compound & symmetry & theory & energy harvesting figure of merit in the optimum orientation [GPa] \\
\hline
Ag3Li3P2Te8 & P1 & ML-r2SCAN & 0.33 \\
tetragonal Ga2SiTe & I-42d & ML-r2SCAN & 0.90 \\